crystal, space group, system, method, remark, result
LiScZr15O31, P1, -, ML-r²SCAN shifted to the HSE06 gap, -, long-wavelength Δn 0.151
a-Al-Mg-Si-O (cation ratio Al:Mg:Si = 49:44:7), -, -, ML-r²SCAN with HSE06's shift, a learned potential made the glass; this method failed a lab check, n at 633 nm 1.653
BaZnCr2O8, R-3, at 300 K, ML-r2SCAN, -, median free path ℓ of the phonons that carry heat 11.8 nm
BiMnMoO6, Cc, -, ML-r²SCAN+U, -, E_ZPE 64.0 meV per atom
Rb2S5, P212121, -, ML-r²SCAN+rVV10 shifted to the HSE06 gap, -, energy at which direct absorption first reaches 10 per micrometre 3.18 eV
Y2Mn2N3, C2/m, -, ML-r2SCAN, -, 450 nm reflectance 35.6 %
Au(111) coating on Ti-terminated 211 MAX-structured Ti2AlC(0001), -, -, ML-r²SCAN+rVV10, -, interlayer distance at the interface 2.24 Å
CdCa2F6, I4/mmm, -, ML-r²SCAN+SOC, -, spin-splitting coefficient αVB 0.0000 eV Å